## MgMn4Cr2O12 in C2, #5, (100) slab
ML-r²SCAN+rVV10 results
ionization energy: 5.22 eV

## Mg2Cd2Te3Se in C2, #5, (10-2) slab
ML-r²SCAN+rVV10 results
ionization energy: 5.90 eV

## CeTiO4 in I4_1/a, #88, (001) slab
ML-r²SCAN+rVV10 results
ionization energy: 7.38 eV

## lithium aluminum hydride in P2/c, #13, (010) slab
ML-r2SCAN results
ionization energy: 6.22 eV

## Ta2NiO4Se2 in Amm2, #38, (100) slab
ML-r2SCAN results
ionization energy: 5.92 eV

## C34H20 in C2, (010) surface
ML-r²SCAN+rVV10 results
ionization energy: 4.66 eV

## ordered Mg0.2Cd0.8Se in I4/m, #87, (001) slab
ML-r2SCAN results
ionization energy: 5.35 eV

## BiYSnTeO6 in P2_1, #4, (001) slab
ML-r2SCAN results
ionization energy: 5.08 eV

## rubidium metaarsenite in Pbcm, #57, (010) slab
ML-r²SCAN+rVV10 results
ionization energy: 5.03 eV

## ScIrSeS2 in C2/m, (20-1) surface
ML-r2SCAN results
ionization energy: 5.37 eV

## ThHf2N4 in Pnma, #62, (001) slab
ML-r²SCAN+rVV10 results
ionization energy: 4.52 eV

## NaCdPS4 in I-4, #82, (130) slab
ML-r²SCAN+rVV10 results
ionization energy: 6.13 eV

## ThAg2As2 in P-3m1, #164, (10-10) slab
ML-r2SCAN results
ionization energy: 4.53 eV

## Cu2AgP6 in P2_1/c, #14, (100) slab
ML-r2SCAN results
ionization energy: 4.57 eV

## As2Te2S in C2/m, #12, (100) slab
ML-r²SCAN+rVV10 results
ionization energy: 5.06 eV

## Y9In5S21 in P6_3, #173, (10-10) slab
ML-r2SCAN results
ionization energy: 5.88 eV

## UCl4F in I4/m, (101) surface
ML-r²SCAN+rVV10 results
ionization energy: 7.49 eV

## CaSr(CO3)2 in R-3c, #167, (01-18) slab
ML-r2SCAN results
ionization energy: 5.89 eV

## Ca3SnF2 in Pnma, #62, (110) slab
ML-r2SCAN results
ionization energy: 2.81 eV

## BaTbAgSe3 in C2/m, #12, (110) slab
ML-r2SCAN results
remark: 4f levels left out
ionization energy: 5.03 eV

## Sr2MnF6 in P-3m1, #164, (10-11) slab
ML-r²SCAN+U results
ionization energy: 5.79 eV

## C3H7NS in P2_12_12_1, #19, (100) slab
ML-r²SCAN+rVV10 results
ionization energy: 4.83 eV

## strontium selenogallate in Cccm, #66, (011) slab
ML-r²SCAN+rVV10 results
ionization energy: 6.29 eV

## Cs10Zr5Te4Se5S6 in Imm2, #44, (100) slab
ML-r²SCAN+rVV10 results
ionization energy: 3.67 eV